Estimated by a model fitted to DFT

formula & method & remark & result \\
\hline
Th(100) (Fm-3m)/LaRh₂(100) (Fd-3m) stack & ML-r2SCAN+rVV10 & - & work of separation per unit area 3.36 J/m² \\
PdSi(011) (MnP structure) with a CuAu(101) overlayer & ML-r2SCAN+rVV10 & this method has passed no lab check, and failed one on pairs that react & interface separation energy 2.42 J/m² \\